Approximate values from a learned model for materials that may not exist

According to ML-r²SCAN+rVV10 with HSE06 band edges, a native Ga interstitial (Gaᵢ) in GaSb₃Se₆ (Cmc2₁) (remark: further charges may be stable) has an ε(1+/0) − Ev of 1.34 eV.
At the ML-r²SCAN+U level, a neutral vacant Cs site (Va_Cs) in Cs₂SrPa₂O₇ (I4/mmm) (Cs-rich growth conditions) shows a formation energy E_f of 4.42 eV.
At the ML-r²SCAN+rVV10 level, the rock salt-structured BaO(110)–Cu(111) interface (remark: this method failed a lab check) shows a work of separation of 1.04 J m⁻².
At the ML-r²SCAN+rVV10 level, the tugarinovite-structured MoO₂(−101)–Cr(110) interface (remark: this method failed a lab check) shows a work of separation of 3.04 J m⁻².
According to ML-r²SCAN+rVV10 with HSE06 band edges, Pnma IrGe(011) on P42/mnm SnO2(100) (remark: this method failed a lab check) has a φBn of -0.24 eV.
According to ML-r2SCAN meta-GGA, MnScSeS (Cc) has an estimated energy gap of 0.70 eV.
At the ML-r2SCAN meta-GGA level, lithium dihydrogen phosphite (Pna2₁) shows a static dielectric constant of 4.57.
At the ML-HSE06 hybrid DFT level, NbMo₂As₄S₂ (R3m) shows an estimated energy gap of 0.00 eV.
According to ML-r²SCAN+rVV10, monolayer ZrS3 on Ru(11-20) has a work of separation without relaxation of 5.13 J m⁻².
According to ML-r²SCAN with hybrid band edges, La₀.₇In₀.₃O₁.₅/GaN (remark: a learned potential made the glass; this method failed a lab check) has a conduction-band offset ΔEc (barrier for electrons) of 0.48 eV.
At the ML-r²SCAN+rVV10 level, amorphous W75In25 oxide (remark: a learned potential made the glass) shows a formation energy per atom (E_form) of -2.18 eV atom⁻¹.
According to ML-r²SCAN+U, MnTi₂O₆ (P4₂/mnm) has a G of 123 GPa.
At the ML-r2SCAN meta-GGA level, non-crystalline Fe₀.₈₆Si₀.₀₉B₀.₀₅ (remark: a learned potential made the glass) shows a formation energy per atom (E_form) of 0.03 eV atom⁻¹.
At the ML-HSE06 hybrid DFT level, BaAg₂SnSe₄ (I222) shows an estimated energy gap of 0.82 eV.
At the ML-r2SCAN meta-GGA level, amorphous Ta49La20Zn17Co14 oxide (remark: a learned potential made the glass) shows a static dielectric constant of 19.4.
According to ML-r2SCAN meta-GGA, potassium aluminum molybdate (C2/c) has an electron effective mass m* of 5.5 m0.
According to ML-r²SCAN with HSE06's shift, As₀.₃₇Sb₀.₃Te₀.₂₇Se₀.₀₆ glass (remark: a learned potential made the glass; this method failed a lab check) has an estimated optical band gap (Tauc) of 0.53 eV.
According to ML-r2SCAN meta-GGA, La6FePd2 (P21/c) has a bulk resistivity at room temperature of 250 μΩ-cm.
At the ML-r²SCAN+rVV10 with HSE06 band edges level, monolayer h-BN on Tl(0001) (remark: this method failed a lab check) shows a φBn of 2.17 eV.
According to ML-DD-RSH-CAM, a vacant F site (Va_F) in SrTa₂F₁₂ (P-1) (remark: further charges may be stable) has an ε(1+/0) − Ev of 8.62 eV.
According to ML-r²SCAN+rVV10, Hf₃Te₂(001) [I4/mmm]/In₄Te₃(010) [Pnnm] (remark: this method failed a lab check) has a work of separation of 0.21 J m⁻².
At the ML-r2SCAN meta-GGA level, a neutral vacant Cs site (Va_Cs) in Cs₄Cd₂GaVSe₈ (C2) (Cs-rich growth conditions) shows a formation energy E_f of 3.74 eV.
According to ML-r²SCAN+rVV10, Zr(10-11) [P6₃/mmc]/Cu₂ZnSnS₄(001) [I-4], coincidence cell 2 (remark: this method failed a lab check) has a work of separation of 3.92 J m⁻².
At the ML-r²SCAN0 level, SrIn₄O₇ (Pmn2₁) shows an optical permittivity ε_opt of 3.42.